{"formula": "manganese gallium nitride Mn₇GaN₂", "sg": "P4/mmm", "xc": "ML-DFT-r2SCAN", "heat of formation [eV per atom]": -0.38}
{"formula": "Ba9Zn6In6Co8Ni4", "sg": "Pmn21", "xc": "ML-DFT-r2SCAN", "heat of formation [eV per atom]": -0.13}